# Properties predicted by machine learning (not calculations)

Crystal  Space group  Theory  Remark  Result
film of PdSb₂ on CdZnTe₂(001)  -  ML-r2SCAN with HSE06 band edges  this method failed a lab check  p-type barrier height 0.6 eV
AlMg₅Rh₆  Cmmm  ML-DFT-r2SCAN  -  speed of longitudinal sound waves 5.8 km/s